ClScSe (I4₁/acd) by ML-r²SCAN+rVV10 -> electron band mass 1.16 m0
In0.375Ga0.625As0.5625P0.4375/In0.375Al0.125Ga0.5As0.5625P0.4375 on GaP(110) by ML-HSE06 with spin–orbit coupling (remark: this method failed a lab check) -> VBM of In₀.₃₇₅Ga₀.₆₂₅As₀.₅₆₂₅P₀.₄₃₇₅ relative to In₀.₃₇₅Al₀.₁₂₅Ga₀.₅As₀.₅₆₂₅P₀.₄₃₇₅ 0.07 eV
a-(In₂O₃)₀.₅₈(Ga₂O₃)₀.₁₁₆(SnO₂)₀.₂₁₄(Al₂O₃)₀.₀₈₉ by ML-r²SCAN+rVV10 (remark: a learned potential made the glass) -> material density 6.37 g cm⁻³
Sr3BiSbS7 (P2/c) by ML-r²SCAN+rVV10 -> estimated bandgap 0.78 eV